MgBe4Te5 (P3m1), (10-11) surface
functional: ML-r2SCAN
ionization potential (IP): 5.44 eV

Cu8Sb (I4/mmm), (110) surface
functional: ML-RPBE
ΔE_H (RPBE): -0.08 eV

Th$_3$Pd$_3$Sb$_4$ (I$\bar{4}$3d)
functional: ML-r2SCAN
estimated band gap: 0.79 eV

Ru$_2$Si (Pnma)
functional: ML-r2SCAN
estimated band gap: 0.00 eV